Machine-learning estimates, not calculations

potassium selenide (110) with a neodymium oxyselenide (01-11) overlayer
functional: surrogate r2SCAN+rVV10
separation work: 0.47 J/m²

GeAsSe(001) with a hexagonal niobium nitride (10-10) overlayer
functional: surrogate r2SCAN+rVV10
remark: this method failed a lab check: work of separation
separation work: 0.3 J/m²